CaF2-type NiSi$_2$(110) contact on trigonal SrMg$_2$As$_2$(0001) by ML-r²SCAN+rVV10 with HSE06 band edges (remark: this method failed a lab check) => Schottky barrier height for electrons 1.11 eV